Estimated by a model fitted to DFT

Q: What does estimated HSE06 give for a H atom at an interstitial site beside a Fe atom at an interstitial site in α-quartz SiO2 (P3221) (remark: shallow levels aren't counted)?
A: The thermodynamic +3/+2 level above the valence band is 0.65 eV.

Q: What does ML-estimated HSE06 give for the first-neighbour pair formed by Na occupying one Zn site and the Cd-on-Zn substitution in wurtzite ZnO?
A: The binding energy (positive if they attract) (Fermi level at the conduction band's bottom) is -0.01 eV.

Q: What does ML-predicted HSE06 give for one Sb atom in place of a host Sn atom and an extra Fe atom between lattice sites on neighbouring sites in rutile SnO2?
A: The stabilization energy of the pair in Sb_Sn(+1) + Fe_i(+1) → Sb_Sn–Fe_i(+2) is -0.43 eV.

Q: What does ML-r2SCAN give for Ru migration by the interstitial mechanism in HfO2 (P21/c) (monoclinic, charge +4)?
A: The activation energy for migration is 3.18 eV.

Task: estimate the estimated HSE06 result for the 1NN complex of the B-on-Ce substitution with the Sc_Ce substitutional defect in cubic CeO2 (remark: shallow levels aren't counted).
Answer: transition level for +1/0 relative to the VBM 0.96 eV

Task: estimate the surrogate HSE06 result for the P-on-O substitution and substitutional Al on the Y site on neighbouring sites in cubic Y2O3 (Ia-3).
Answer: binding energy for Al_Y(0) + P_O(+7) → Al_Y–P_O(+7) 2.47 eV

Q: What does estimated HSE06 give for the Ti_In-Co_i pair in bixbyite In2O3?
A: The fixed-charge binding energy for Ti_In(+1) + Co_i(+1) → Ti_In–Co_i(+2) is -0.24 eV.

Task: estimate the ML-estimated HSE06 result for a vacancy on the Si site beside Be in place of one Ge atom in zinc-blende SiGe (F-43m) (an ordered alloy).
Answer: binding energy (positive if they attract) (Fermi level at the valence band's top) 1.35 eV